ML-DFT-r2SCAN predicts that Ta2Rh6Te (Fm-3m) has a cohesive energy per atom of 6.14 eV atom⁻¹.